Machine-learning estimates, not calculations

monoclinic Pd7Se2(100) on top of monoclinic tantalum pentoxide (100) by surrogate r2SCAN+rVV10 (remark: this method failed a lab check: work of separation) => work of separation W_sep 0.84 J/m2
C2/m BaBiO3(001) on P-3m1 Ge2As2Te5(0001) by surrogate r2SCAN+rVV10 => work of separation W_sep 0.32 J/m2
orthorhombic indium(I) bromide (010) on top of tetragonal magnesium fluoride (100) by surrogate r2SCAN+rVV10 => work of separation W_sep 0.22 J/m2
cubic ScPt(111) on top of hexagonal Pm(0001) by surrogate r2SCAN+rVV10 => work of separation W_sep 2.79 J/m2